Estimates for ideal, clean interfaces

Ru(0001)/TaN-terminated tungsten carbide-structured TaN(10−11) interface / ML-predicted r2SCAN+rVV10 (remark: this method has passed no lab check, and failed one on pairs that react) / work of separation 4.13 J/m²
tetragonal Cr5B3(101) on rhombohedral RbHoSe2(10-14) / ML-predicted r2SCAN+rVV10 (remark: this method failed a lab check: work of separation) / work of separation 1.54 J/m²
tetragonal Ba4Sb2O(001) on orthorhombic ZnSiN2(010) / ML-predicted r2SCAN+rVV10 / work of separation 1.3 J/m²
trigonal Ti2O(0001) on orthorhombic ThSe2(001) / ML-predicted r2SCAN+rVV10 (remark: this method failed a lab check: work of separation) / work of separation 2.63 J/m²
Pnma GeSe(100) on R-3m Al4C3(0001) / ML-predicted r2SCAN+rVV10 / work of separation 0.58 J/m²
Pm-3m TbMg(111) on P63mc ZnO(10-10) / ML-predicted r2SCAN+rVV10 (remark: this method failed a lab check: work of separation) / work of separation 2.66 J/m²
cubic Al(110) on tetragonal Mo3B2(201) / ML-predicted r2SCAN+rVV10 / work of separation 3.12 J/m²
cubic Cs(110) on hexagonal LaCu2(0001) / ML-predicted r2SCAN+rVV10 / work of separation 0.9 J/m²
P63/mmc Ti3AlC2(0001) on Pnma IrSi(010) / ML-predicted r2SCAN+rVV10 / work of separation 4.9 J/m²
tetragonal In(001) on cubic LuRh2(100) / ML-predicted r2SCAN+rVV10 / work of separation 2.99 J/m²
Cmcm BaPd(010) on Pnma CaTiO3(100) / ML-predicted r2SCAN+rVV10 (remark: this method failed a lab check: work of separation) / work of separation 0.85 J/m²
Al(001) on AlF3(10−10) (rhombohedral trifluoride structure) / ML-predicted r2SCAN+rVV10 (remark: this method failed a lab check: a work of adhesion's change between two substrates) / work of separation 0.27 J/m²
trigonal HfTe2(0001) on cubic TiIr3(111) / ML-predicted r2SCAN+rVV10 / work of separation 1.35 J/m²
cubic ZrO2(111) on trigonal CaCd2Sb2(0001) / ML-predicted r2SCAN+rVV10 / work of separation 0.49 J/m²
tetragonal Ni3P(110) on tetragonal TaMoN(001) / ML-predicted r2SCAN+rVV10 / work of separation 2.24 J/m²
tetragonal MnPd(001) on cubic NbIr3(111) / ML-predicted r2SCAN+rVV10 / work of separation 4.49 J/m²
cubic HoMg(100) on hexagonal Mg(0001) / ML-predicted r2SCAN+rVV10 / work of separation 1.62 J/m²
orthorhombic BaAg2(011) on hexagonal V2AlC(0001) / ML-predicted r2SCAN+rVV10 / work of separation 2.1 J/m²
Pbam Y4C5(110) on Pm-3m YMg(100) / ML-predicted r2SCAN+rVV10 / work of separation 1.98 J/m²
cubic Au(111) on cubic Co2MnAl(100) / ML-predicted r2SCAN+rVV10 / work of separation 3.38 J/m²
Fm-3m CoSi2(110) on Fm-3m MnS(100) / ML-predicted r2SCAN+rVV10 (remark: this method failed a lab check: work of separation) / work of separation 1.24 J/m²
tetragonal TaRu(101) on hexagonal MgB2(10-11) / ML-predicted r2SCAN+rVV10 / work of separation 4.43 J/m²
orthorhombic Ba2ZnAs2(010) on SnSe(010) (Cmcm) / ML-predicted r2SCAN+rVV10 / work of separation 0.62 J/m²
orthorhombic PtGe2(010) on cubic Si(100) / ML-predicted r2SCAN+rVV10 (remark: this method failed a lab check: work of separation) / work of separation 2.11 J/m²
tetragonal ZrSiS(001) on cubic Co2MnSi(211) / ML-predicted r2SCAN+rVV10 / work of separation 1.52 J/m²
cubic ZrW2(111) on cubic PtIn2(111) / ML-predicted r2SCAN+rVV10 / work of separation 3.32 J/m²
cubic NiAl(110) on rhombohedral SmSI(0001) / ML-predicted r2SCAN+rVV10 (remark: this method failed a lab check: work of separation) / work of separation 0.26 J/m²
I41/amd Mg2NF(101) on C2/m AlNbO4(001) / ML-predicted r2SCAN+rVV10 / work of separation 1.14 J/m²
cubic GaAs(111)B on tetragonal AgAuF4(112) / ML-predicted r2SCAN+rVV10 / work of separation 1.02 J/m²
cubic PdCu3(111) on hexagonal AlTi4N3(0001) / ML-predicted r2SCAN+rVV10 / work of separation 4.48 J/m²
Ir(111) on TaN-ended Ta2N(−12−11) (ε-Fe2N structure) / ML-predicted r2SCAN+rVV10 (remark: this method has passed no lab check, and failed one on pairs that react) / work of separation 5.24 J/m²
P-3m1 Ag2F(10-10) on P4/mmm NbRu(110) / ML-predicted r2SCAN+rVV10 / work of separation 2.86 J/m²